Estimates, from a fitted model

# ML-estimated volume per atom [Å³]; ML-estimated volume modulus [GPa]
C26H12Cl4FeSe14, 16.47 12
Sc3Mn2In6 [Pnma, #62], 20.7 80
Mn3As4H2Mo2O16, 13.34 45
Sr5AlIr2Te11, 30.7 41
DyAl2Pd2, 17.94 120
Er2Bi4O9, 15.75 76
Ta2Si4O13, 13.47 80
RbMoO2F3, 16.61 21